# Values estimated by a neural network for known or invented materials (not simulated directly)

CrV2As4 in C2/m, no. 12
functional: ML-DFT (r2SCAN)
elastic constant (C12): 55 GPa

CoCu2BiBa2O7 in Pmmm, no. 47
functional: ML-r2SCAN+U
density: 7.09 g/cm³